Estimates, from a fitted model

# ML-estimated dielectric constant; ML-estimated shear modulus [GPa]; ML-estimated Debye temperature θ_D [K]; ML-estimated atomic volume [Å³ per atom]
Ba$_{3}$Sc$_{2}$Cl$_{2}$O$_{5}$ 16.4, 39.0, 340, 18.4
NbHoRuO6 23.3, 68, 440, 12.0
La2GeO4(CN2) 14.4, 42.3, 370, 14.1
Na$_{2}$Al$_{2}$Sb$_{2}$Te$_{7}$ 20.2, 9.6, 150, 32
BaYb2O4 20.8, 59, 350, 15.0
Ni$_{2.55}$Mn$_{0.45}$P$_{2}$O$_{8}$ 7.1, 62, 560, 10.7
Eu$_{2}$Si$_{2}$O$_{7}$ 10.0, 54, 430, 13.0
BaBrCl 8.0, 14.7, 200, 31
Ba$_{2}$ZnGe$_{1.92}$Si$_{0.08}$O$_{7}$ 8.9, 36.2, 350, 16.1
BaV2SO8 9.7, 31.1, 360, 13.3
Li$_{0.6}$Na$_{1.4}$EuSiO$_{4}$ 9.9, 41.5, 430, 12.9
SrCo$_{2}$Se$_{2}$O 12.6, 27.3, 240, 19.7
Pt$_{0.22}$Cu$_{0.78}$O 11.0, 37.0, 310, 10.9
TbNbSnO6 20.0, 72, 460, 12.6
PbTi$_{0.7}$Sn$_{0.3}$O$_{3}$ 408, 45.3, 300, 13.1
Zr$_{0.25}$Sn$_{0.25}$Hf$_{0.25}$Ti$_{0.25}$S$_{0.2}$O$_{1.8}$ 27.2, 63, 430, 12.6